Q: What does ML-r2SCAN meta-GGA give for hexagonal Ti$_5$HfO$_6$ (P$\bar{6}$2m, No. 189)?
A: The mean imaginary part of the interband dielectric function from 800 to 2500 nm is 18.

Q: What does ML-r2SCAN meta-GGA give for Co2Mn2Al (R-3m)?
A: The mean imaginary part of the interband dielectric function from 800 to 2500 nm is 28.

Task: estimate the ML-r2SCAN meta-GGA result for tetragonal GaVRh$_2$ (P4/mmm, No. 123).
Answer: mean imaginary part of the interband dielectric function from 800 to 2500 nm 36

Task: estimate the ML-r2SCAN meta-GGA result for Hf2RuZn3 (Cm).
Answer: mean imaginary part of the interband dielectric function from 800 to 2500 nm 41

Q: What does ML-r2SCAN meta-GGA give for tetragonal Rh$_5$K$_2$B$_2$As (P4/mbm, No. 127)?
A: The mean imaginary part of the interband dielectric function from 800 to 2500 nm is 24.

Task: estimate the ML-r2SCAN meta-GGA result for Zn3CuGa3Ge2 (I4/mmm).
Answer: mean imaginary part of the interband dielectric function from 800 to 2500 nm 66

Q: What does ML-r2SCAN meta-GGA give for AgAu6Al2 (P42/mnm)?
A: The mean imaginary part of the interband dielectric function from 800 to 2500 nm is 50.

Task: estimate the ML-r2SCAN meta-GGA result for V2Fe9Si9Ir12Ru8 (I-43m).
Answer: mean imaginary part of the interband dielectric function from 800 to 2500 nm 29